Formula & Symmetry & Case & Method & Result \\
\hline
LaGeP2 & P21 & - & ML-r2SCAN+rVV10 & vibrational free energy F$_{vib}$ at T = 298 K -11 meV per atom \\
Ga$_{2}$InMgSr & Imm2 & - & ML-DFT (r2SCAN) & density of states at the Fermi level 0.24 per eV per atom \\
MnCu2SnO6 & R3 & at 300 K & ML-r2SCAN+U & median mean free path of heat-carrying phonons 65 nm \\
RbZnVCl6 & C2 & - & ML-r2SCAN+U+rVV10 & saturation magnetization 0.10 T \\